| Crystal | Symmetry | Method | DOS effective mass m*$_{DOS}$ (holes) [m0] |
|---|---|---|---|
| Rb$_{2}$VCrF$_{6}$ | I4/mmm, tetragonal | ML-r2SCAN+U | 18.0 |
| Rb$_{8}$HfW$_{6}$O$_{24}$ | C2/m, monoclinic | ML-r²SCAN | 14.6 |
| ZnMoO4 | C2/c | ML-r2SCAN+rVV10 | 3.22 |
| ordered Cs$_{0.5}$Li$_{0.5}$ZnSb | P-3m1, trigonal | ML-r2SCAN+rVV10 | 1.01 |
| Rb$_{6}$CrAg$_{4}$F$_{19}$ | C2/m, monoclinic | ML-r²SCAN | 5.0 |
| double perovskite La$_{2}$MnTiO$_{6}$ | - | ML-r2SCAN+U | 6.8 |
| ScInCdBr$_{6}$ | Pna2$_{1}$, orthorhombic | ML-r2SCAN+rVV10 | 2.53 |
| O$_{16}$H$_{8}$F$_{8}$I$_{4}$Se$_{2}$ | P-1, triclinic | ML-r2SCAN+rVV10 | 8.4 |
| Rb3HBrF | P21/m, No. 11 | ML-r2SCAN+rVV10 | 12.2 |
| RbMnZrF$_{7}$ | Cmcm, orthorhombic | ML-r2SCAN+U | 27.1 |
| NH4LiSO4 | Pna21 | ML-r²SCAN | 14.8 |
| CaDy$_{2}$S$_{2}$O$_{8}$ | Fd-3m, cubic | ML-r²SCAN | 8.3 |
| GeGa$_{2}$Te$_{2}$Se$_{2}$ | C2, monoclinic | ML-r2SCAN+rVV10 | 1.12 |
| C$_{7}$H$_{8}$AuBrN$_{2}$ | P-1, triclinic | ML-r2SCAN+rVV10 | 5.2 |
| C14H15Cl2N3Zn | P-1 | ML-r2SCAN+rVV10 | 7.8 |
| Cs$_{4}$CoSb$_{2}$ | R-3m, rhombohedral | ML-r2SCAN+rVV10 | 4.6 |
| CeScBr5 | P21/m | ML-r2SCAN+rVV10 | 8.9 |
| K7AgBiTa7O24 | R3m | ML-r²SCAN | 8.8 |
| MnGaF7 | Imm2 | ML-r2SCAN+U | 10.8 |
| H$_{3}$Sc(BO$_{3}$)$_{2}$ | P2$_{1}$/c, monoclinic | ML-r²SCAN | 6.3 |
| Sr3Mn3(AsO4)4 | P21/c | ML-r2SCAN+U | 12.1 |
| AgLi$_{4}$AuO$_{4}$ | C2/m, monoclinic | ML-r²SCAN | 2.81 |
| SrCuP | Pnma, orthorhombic | ML-r²SCAN | 0.75 |
| Na2NpO2Cl4 | C2/m | ML-r2SCAN+rVV10 | 19.0 |